Machine-learning estimates for possibly hypothetical materials (not simulated directly).

## RbK₂LiPb₄ [Cmcm, #63]
ML-r2SCAN results
static dielectric constant: 18

## Hg₃Te₂F₂ [I2₁3, #199]
ML-r2SCAN+rVV10 results
remark: without LO-TO splitting
highest zone-center phonon frequency: 239 cm⁻¹